La₂HoO₄Cl (P4/mmm) / ML-r²SCAN / average longitudinal optical (LO) phonon energy 48.9 meV
MnCrF₇ (manganese chromium fluoride) (C222₁) / ML-r²SCAN / average longitudinal optical (LO) phonon energy 62.5 meV
BaLa2S4 (Pnma) / ML-r²SCAN / average longitudinal optical (LO) phonon energy 33.7 meV
BaFeGa₄O₈ (barium iron gallium oxide) (Imm2) / ML-r²SCAN / average longitudinal optical (LO) phonon energy 46.4 meV
TlTbS2 (R-3m) / ML-r2SCAN+rVV10 and r2SCAN / average longitudinal optical (LO) phonon energy 27.9 meV
Al₉CaLi₃Ba₂S₁₈ (C2/c) / ML-r²SCAN / average longitudinal optical (LO) phonon energy 30.4 meV
KMg₄As₃ (potassium magnesium arsenide) (P4/mmm) / ML-r2SCAN+rVV10 and r2SCAN / average longitudinal optical (LO) phonon energy 23.2 meV
KNa2P3O9 (P-1) / ML-r²SCAN / average longitudinal optical (LO) phonon energy 47.5 meV
LiYSe2 (Pmn21) / ML-r2SCAN+rVV10 and r2SCAN / average longitudinal optical (LO) phonon energy 33.8 meV
Eu2GeS4 (P21/c) / ML-r2SCAN+rVV10 and r2SCAN / average longitudinal optical (LO) phonon energy 25.4 meV
ScO₄N (Aem2) / ML-r2SCAN+rVV10 and r2SCAN / average longitudinal optical (LO) phonon energy 66.6 meV
CdSi₂ (cadmium silicide) (I4₁22) / ML-r²SCAN / average longitudinal optical (LO) phonon energy 18.2 meV
Al₂SrSiN₄ (I4̄2m) / ML-r²SCAN / average longitudinal optical (LO) phonon energy 81.1 meV
Na₃Ba₂RuN₄ (sodium barium ruthenium nitride) (C2/c) / ML-r²SCAN / average longitudinal optical (LO) phonon energy 34.3 meV
HgAlSe₂ (mercury aluminum selenide) (Pmn2₁) / ML-r2SCAN+rVV10 and r2SCAN / average longitudinal optical (LO) phonon energy 19.6 meV
MgKBO₃ (P2₁3) / ML-r²SCAN / average longitudinal optical (LO) phonon energy 53.8 meV
CaBAsO₅ (C2/m) / ML-r²SCAN / average longitudinal optical (LO) phonon energy 69.0 meV
BInO₄ (Cmmm) / ML-r²SCAN / average longitudinal optical (LO) phonon energy 59.3 meV
HfCrO₅ (hafnium chromium oxide) (C2) / ML-r²SCAN / average longitudinal optical (LO) phonon energy 59.1 meV
Li₃Zn₂NbO₆ (lithium zinc niobium oxide) (C2/m) / ML-r²SCAN / average longitudinal optical (LO) phonon energy 73.4 meV
ZnAs₂ (zinc arsenide) (I4₁22) / ML-r²SCAN / average longitudinal optical (LO) phonon energy 19.4 meV
Sr₂OS (P4/nmm) / ML-r2SCAN+rVV10 and r2SCAN / average longitudinal optical (LO) phonon energy 40.0 meV
ZnAuF₅ (zinc gold fluoride) (P1̄) / ML-r²SCAN / average longitudinal optical (LO) phonon energy 38.2 meV
ScLuO₃ (scandium lutetium oxide) (C2/m) / ML-r²SCAN / average longitudinal optical (LO) phonon energy 70.9 meV